Machine-learning estimates, not calculations

We ran surrogate r²SCAN+rVV10 on a L12 Ni₃Si(100)/hexagonal ZnO(101̄0) stack (remark: this method failed a lab check: work of separation) and found that its work of separation is 2.15 J m-2.
When a bcc Mo(110)/marcasite-type NiSb₂(010) stack is calculated with surrogate r²SCAN+rVV10, the work of separation is 2.67 J m-2.
When P-6m2 LiPd(10-10) on P-6m2 WN(0001) is calculated with surrogate r²SCAN+rVV10, the work of separation is 4.17 J m-2.
When a hexagonal ZrB₂(101̄1)/cubic CsBr(110) stack is calculated with surrogate r²SCAN+rVV10 (remark: this method failed a lab check: work of separation), the work of separation is 0.73 J m-2.